## Sc₄AuMg₃ (P4/mmm, No. 123)
ML-r2SCAN results
plasma frequency: 3.40 eV

## Ti6GaSb (Amm2)
ML-r2SCAN results
remark: without LO-TO splitting
top optical phonon: 294 cm⁻¹

## Cr on Si (001)
ML-r2SCAN with HSE06 band edges results
remark: this method failed a lab check
electron barrier: 0.54 eV

## RuAl (110) on a rutile-type SnO₂ (110) substrate
ML-r2SCAN+rVV10 with HSE06 band edges results
electron barrier: -0.24 eV

## I4/mcm CoSn2(101) on I41/amd BaCu2O2(001)
ML-r2SCAN+rVV10 results
remark: this method failed a lab check
work of separation: 1.14 J/m²

## Fd-3m PrMg2(111) on Pm-3m ScPd3(111)
ML-r2SCAN+rVV10 results
remark: this method failed a lab check
work of separation: 2.84 J/m²

## Sr3Hf3Sn3Te5S10 (C2/m), Sn vacancy, in the growth that favours it most
ML-r2SCAN+rVV10 with HSE06 band edges results
remark: further charges may be stable
formation energy with Fermi level in mid gap: 1.70 eV

## Ba₄Sc₆Be₆SiSO₂₀ (Cc, No. 9)
ML-r2SCAN results
static permittivity: 17.2

## Si12H13ClN2O (P-3)
ML-r2SCAN+rVV10 results
mean electron mass: 1.38 electron masses

## Ti2Nb7MoTe16 (P-6m2), (10-10) surface
ML-r2SCAN results
surface energy: 0.66 J/m²

## rhombohedral InF₃ (101̄4)/tetragonal Ba₄Sb₂O (001)
ML-r2SCAN+rVV10 with HSE06 band edges results
valence offset (film less substrate): -6.13 eV

## Cr₂MnO₄ (P2₁/c, No. 14)
ML-HSE06, on the structure from r2SCAN+U results
electronic permittivity: 5.01

## silicon nitride (P31c, No. 159), Al(Si)
an ML model of the study of a defect (r2SCAN, against HSE06's band edges, with one trapped carrier's self-interaction removed) results
remark: further charges may be stable
defect's formation energy in mid-gap, under the growth that favours it: -0.08 eV

## K (110) on a scheelite-type CaWO₄ (001) substrate
ML-r2SCAN+rVV10 results
remark: this method failed a lab check
work of separation: 0.40 J/m²

## ordered Cs₁.₅K₁.₅LaAs₂O₆ (Fmmm, No. 69)
ML-r2SCAN results
mean electron mass: 1.69 electron masses

## SrCa2SnTe4 (Fmm2), interstitial Rh
an ML model of the study of a defect (r2SCAN, against HSE06's band edges) results
remark: further charges may be stable
defect's formation energy in mid-gap, under the growth that favours it: 1.63 eV

## amorphous Zn45As39Ga16 oxide
ML-r2SCAN+rVV10 results
remark: a learned potential made the glass
Young's modulus: 75 GPa

## Cu2InGaTe4 (I-42m), In on Cu's site
ML-HSE06 results
remark: further charges may be stable
transition level above valence band (+1/0): 0.85 eV

## RbYRuH₆ (F4̄3m, No. 216)
ML-r2SCAN results
hole mass: 26.8 m_e

## ordered AlGe₀.₅Si₀.₅Te₃ (P31m, No. 157)
ML-r2SCAN+rVV10 results
shear modulus: 15.6 GPa

## RbYSe₂ (P2₁, No. 4)
ML-r2SCAN results
bulk modulus: 33.9 GPa

## non-crystalline Sc–Ti–Ge–O (21.8 at.% Sc, 9.6 at.% Ti, 5.5 at.% Ge and 63 at.% O)
an ML model of a learned potential results
density: 3.99 g/cm³

## Mg₁₂FeO₁₃ (R3̄, No. 148)
ML-r2SCAN+U results
remark: without LO-TO splitting
top optical phonon: 621 cm⁻¹

## SiO₂/HfO₂ (amorphous, oxide dipole layer with Pm/Sr = 75/25)
ML-r2SCAN results
remark: a learned potential made the glass; this method failed a lab check; the HfO2 is largely crystalline
threshold shift: -0.748 V